Calculated results with some random noise added

rock-salt MgO, nearest-neighbour pair of B at a site normally held by Mg and the Al-on-Mg substitution by approximate HSE06 (remark: Al_Mg–B_Mg(-3) can rearrange into a lower defect; Al_Mg–B_Mg(-3) has rearranged away from the named sites; the host may rearrange around Al_Mg–B_Mg(-3); some electrons of Al_Mg–B_Mg(-3) may be the host's own; Al_Mg–B_Mg can rearrange into a lower defect; some electrons of B_Mg(-2) may be the host's own) -> binding energy for Al_Mg(+1) + B_Mg(-2) + 2 e⁻ → Al_Mg–B_Mg(-3) 2.38 eV